Calculated results with some random noise added

A complex of Sc occupying one Hf site and Mg at a site normally held by Hf at nearest-neighbour separation in monoclinic HfO2 was studied in approximate HSE06, where its fixed-charge binding energy (q = -1) equals 0.64 eV.
A nearest-neighbor pair of an extra, interstitial O atom and a Cl atom occupying an O site in monoclinic ZrO2 (P21/c) was studied in approximate HSE06 (remark: Cl_O–O_i(0) has rearranged away from the named sites), where its binding energy with pair and constituents neutral equals 2.36 eV.
Within approximate HSE06, the Be-on-Si substitution with the Mg_Si substitutional defect as its nearest neighbour in 4H-SiC is found to have a complex binding energy, Be_Si(-1) + Mg_Si(-1) → Be_Si–Mg_Si(-2) of -0.1 eV.
Within approximate HSE06, the first-neighbour pair formed by substitutional C on the N site and the Zn-on-Ga substitution in wurtzite GaN is found to have a binding energy for all-neutral constituents of 1.5 eV.
The Na_i defect next to the C-on-Si substitution in diamond cubic Si (Fd-3m) was studied in approximate HSE06 (remark: the host may rearrange around C_Si–Na_i(-1)), where its +1/-1 level, VBM-referenced equals 0.52 eV.
Within approximate HSE06, the N_O-Zn_In complex in bixbyite In2O3 is found to have a ε(+3/+2) referenced to the valence band edge of 1.51 eV.